Predictions of a model fitted to DFT for known or invented materials (not simulated directly):

We ran ML-r2SCAN+rVV10 on the cubic KTaO$_{3}$(100)/cubic ZnSe(100) interface, lattice match 2 (remark: this method failed a lab check) and found that its interface separation energy is 0.76 J m-2.

We ran ML-r2SCAN+rVV10 on amorphous Nb at 2.869 g/cm³ (remark: a learned potential made the glass) and found that its energy of formation is 0.31 eV/atom.